| Formula | Space group | Case | Theory | Result |
|---|---|---|---|---|
| Pr2Pt4Zn3 | Cmce | - | ML-r2SCAN+rVV10 | cohesive energy with SOC 4.78 eV atom⁻¹ |
| Fe2GaP3O12 | P63/m | at 300 K | ML-r2SCAN+U | median speed of heat-carrying phonons 3.46 km s⁻¹ |